Cs5Rb3Mn5Tl2Cl20 in #11
functional: ML-HSE06
predicted energy gap: 3.40 eV

Ca2AgBi in #1
functional: ML-HSE06
predicted energy gap: 0.17 eV

C2H8INS in I4/mmm
functional: ML-HSE06
predicted energy gap: 4.28 eV

NaAlAgBTe2Se2 in #82
functional: ML-HSE06
predicted energy gap: 2.62 eV

Rb3CuTe2 in #167
functional: ML-HSE06
predicted energy gap: 2.81 eV

ordered Sc0.5In0.5N in #122
functional: ML-HSE06
predicted energy gap: 2.75 eV

Cs2K2OsO4 in #4
functional: an ML model of an optimally tuned hybrid with spin-orbit coupling
predicted energy gap: 3.42 eV

KBaYWO6 in #129
functional: ML-HSE06
predicted energy gap: 3.86 eV

CaAl2O(BO3)2 in #10
functional: ML-HSE06
predicted energy gap: 6.53 eV

Rb2Tm4MgHf2O12 in #15
functional: ML-HSE06
remark: 4f levels left out
predicted energy gap: 5.67 eV

Ca2SeCl2 in #166
functional: ML-HSE06
predicted energy gap: 4.35 eV

HoMg2GaTe4 in P-1
functional: an ML model of an optimally tuned hybrid
remark: 4f levels left out
predicted energy gap: 1.42 eV

ScHfS3 in #11
functional: ML-HSE06
predicted energy gap: 0.00 eV

BeHf4Zr2Cl12 in P-1
functional: ML-HSE06
predicted energy gap: 1.39 eV

Ga3SbAs2 in #119
functional: ML-DD-RSH-CAM with spin-orbit coupling
predicted energy gap: 0.82 eV

Si2H5N3NaO4AsS in #2
functional: ML-HSE06
predicted energy gap: 5.04 eV